# Surrogate-model predictions for known or invented materials

When Si2ZnAl2 [C2/c] is calculated with ML-r2SCAN (remark: probably metallic, and in good metals electrons carry most of the heat), the minimal lattice thermal conductivity (k_min) is 1.02 W/m-K. When Mn2OTa [Cmmm] is calculated with ML-r2SCAN (remark: probably metallic, and in good metals electrons carry most of the heat), the minimal lattice thermal conductivity (k_min) is 1.16 W/m-K. When RaAuF4 [P-421m] is calculated with ML-r2SCAN, the minimal lattice thermal conductivity (k_min) is 0.460 W/m-K. We ran ML-r2SCAN on GeHf4PSe2 [P2/m] (remark: probably metallic, and in good metals electrons carry most of the heat) and found that its minimal lattice thermal conductivity (k_min) is 0.726 W/m-K. When CaO6SSeSr [C2/c] is calculated with ML-r2SCAN+U, the minimal lattice thermal conductivity (k_min) is 0.89 W/m-K. When Er2S4Sr [Pnma] is calculated with ML-r2SCAN, the minimal lattice thermal conductivity (k_min) is 0.656 W/m-K. When Cr3MnTiV14 [I4/m] is calculated with ML-r2SCAN (remark: probably metallic, and in good metals electrons carry most of the heat), the minimal lattice thermal conductivity (k_min) is 1.09 W/m-K. We ran ML-r2SCAN+U on VSbN5 [C2/c] and found that its minimal lattice thermal conductivity (k_min) is 1.04 W/m-K. When MgSc3Rh4Te4 [P-43m] is calculated with ML-r2SCAN+rVV10 (remark: probably metallic, and in good metals electrons carry most of the heat), the minimal lattice thermal conductivity (k_min) is 0.739 W/m-K. We ran ML-r2SCAN on CoO3Ru [Pnma] and found that its minimal lattice thermal conductivity (k_min) is 1.68 W/m-K. We ran ML-r2SCAN on Pd5PtSc4 [Pbam] (remark: probably metallic, and in good metals electrons carry most of the heat) and found that its minimal lattice thermal conductivity (k_min) is 0.738 W/m-K. We ran ML-r2SCAN on AlPt4Sr5 [P4/mmm] (remark: probably metallic, and in good metals electrons carry most of the heat) and found that its minimal lattice thermal conductivity (k_min) is 0.414 W/m-K.